Surrogate-model predictions

With ML-estimated r²SCAN+rVV10, we obtain for Cu2SnTe3(010)/CuAl2(110) a work of separation of 1 J/m^2.

With ML-estimated r²SCAN+rVV10, we obtain for TiSe2(0001)/CoAl(111) a work of separation of 1.9 J/m^2.

Calculations on BaTe3(100)/MgBr2(0001) with ML-estimated r²SCAN+rVV10 yield a work of separation of 0.2 J/m^2.

With ML-estimated r²SCAN+rVV10, we obtain for Cmcm TiSi2(010) on Pm-3m LaCd(100) a work of separation of 2.8 J/m^2.

Calculations on Pm-3n Nb3Au(110) on R-3c Al2O3(01-12) with ML-estimated r²SCAN+rVV10 (remark: this method failed a lab check: work of separation) yield a work of separation of 2.1 J/m^2.

With ML-estimated r²SCAN+rVV10, we obtain for I4/mcm Ta2Si(112) on P63/mmc La(0001) a work of separation of 3 J/m^2.

Calculations on the Rh(001)/Ta-ended TaN(10−12) (tungsten carbide type) interface with ML-estimated r²SCAN+rVV10 (remark: this method has passed no lab check, and failed one on pairs that react) yield a work of separation of 5.7 J/m^2.

Calculations on CuS(0001)/Rb2HgO2(101) with ML-estimated r²SCAN+rVV10 (remark: this method failed a lab check: work of separation) yield a work of separation of 0.7 J/m^2.